Surrogate-model predictions

ML-HSE06 run on zinc-blende ZnSe in No. 216, C on the Se site adjacent to Ni on the Zn site finished: binding energy (positive if they attract) (C_Se(0) + Ni_Zn(0) → C_Se–Ni_Zn(0)) = 0.59 eV
estimated HSE06 run on alpha-quartz SiO2 in No. 154, Be interstitial adjacent to the C interstitial finished: binding energy (positive if they attract) (Be_i(0) + C_i(-1) → Be_i–C_i(-1)) = 3.01 eV
estimated HSE06 run on rhombohedral LaAlO3 in No. 167, In on the Al site adjacent to Ti on the La site finished: binding energy (positive if they attract) (In_Al(0) + Ti_La(-1) → In_Al–Ti_La(-1)) = 0.24 eV
ML-estimated HSE06 run on InGaZnO4 in No. 10, I on the O site adjacent to Sr on the In site, an ordered alloy finished: binding energy (positive if they attract) (I_O(+2) + Sr_In(0) → I_O–Sr_In(+2)) = 1.32 eV